formula & symmetry & system & functional & remark & result \\
\hline
Ca9ThP2O16 & P1 & - & ML-r2SCAN meta-GGA & - & CBM effective mass 0.81 m_e \\
stannite copper cadmium germanium sulfide & - & copper antisite on the cadmium site & ML-DD-RSH-CAM & further charges may be stable & ε(0/-1) − E$_v$ 0.88 eV \\
Cmcm BaPd(010) on Pna21 BiInO3(010) & - & - & ML-r2SCAN+rVV10 with HSE06 band edges & this method failed a lab check & electron barrier height 1.34 eV \\
magnesium telluride (MgTe) & P6$_3$mc, No. 186 & tellurium vacancy, under the most favorable growth conditions for the defect & ML-r2SCAN+rVV10 with HSE06 band edges & further charges may be stable & defect formation energy at mid-gap 1.95 eV \\